Neither calculated nor measured, every value below is a machine-learned model's estimate of what the named method would find. Some random noise has been added.

For a system consisting of the vacancy-dopant cluster Sn2Al2V in silicon, the estimated HSE06 cluster binding energy (isolated neutral vacancy and dopants minus the neutral cluster) is 4.2 eV.
Applied to one Pd atom in an interstitial position trapped by the CV complex in silicon, estimated HSE06 gives the capture energy (drop in energy on adding one neutral interstitial to the neutral cluster) as 4.4 eV.
Entry for the Li interstitial bound to a vacancy with three P on neighbouring lattice sites in Si (Fd-3m) (remark: all defects neutral): estimated HSE06 incremental interstitial binding energy = 2.7 eV.
The interstitial-to-cluster binding energy obtained with estimated HSE06 for the complex formed when one Pt atom in an interstitial position joins the vacancy-dopant cluster Te4V in Ge (remark: all defects neutral) is 1.1 eV.
With the estimated HSE06 functional, the binding energy (cost of moving the two defects far apart, all species neutral) for one Sb atom in place of a host Si atom with the Cl-on-Si substitution as its nearest neighbour in silicon works out to about 1.13 eV.
